BaLaAlTiO₆ (P4₂/mmc, #131) was studied in ML-r2SCANh, where its ε_s equals 39.

Within ML-r2SCAN and r2SCAN+rVV10, Zn2SeS (P-4m2) is found to have an ε_s of 9.